These calculated values have been blurred a little, so none is exact.

In this work, the transition level below conduction band (+1/0) for a S dopant on a C site in 4H-CSi at the approximate HSE06 hybrid DFT level is about -0.17 eV.
Using approximate HSE06 hybrid DFT, we find that the transition level below conduction band (+1/0) for a Si dopant on a Zr site in monoclinic O2Zr (P2_1/c, No. 14) is 4.8 eV.
The approximate HSE06 hybrid DFT prediction for the transition level below conduction band (0/-2) of a defect pair of a P dopant on a Si site and a Ti dopant on a Si site in beta-N4Si3 is 1.34 eV.
With the approximate HSE06 hybrid DFT functional, the transition level below conduction band (+2/+1) for a defect pair of a Ca dopant on an Y site and a Ge dopant on an Y site in bixbyite O3Y2 works out to about 5.4 eV.
For a system consisting of F on C's site in 4H-SiC (P63mc), the approximate HSE06 hybrid DFT transition level below conduction band (+3/+1) is 1.67 eV.
The approximate HSE06 hybrid DFT number for the transition level below conduction band (0/-2) of a defect pair of a C dopant on an Al site and a N dopant on an O site in α-Al2O3 is 2.59 eV.
The transition level below conduction band (+2/+1) for a defect pair of a Mg dopant on a Hf site and a Ti dopant on a Hf site in HfO4Zr (Pc, No. 7, ordered alloy) (remark: the host may rearrange around Mg_Hf–Ti_Hf(+2); the host may rearrange around Mg_Hf–Ti_Hf(+1)), according to approximate HSE06 hybrid DFT, is about 4.73 eV.
Within the approximate HSE06 hybrid DFT approximation, the transition level below conduction band (+2/+1) for a defect pair of a P dopant on a Ge site and a P dopant on a Si site in zinc-blende GeSi (ordered alloy) (remark: P_Ge–P_Si(+2) can rearrange into a lower defect; P_Ge–P_Si can rearrange into a lower defect) takes the value 0.4 eV.
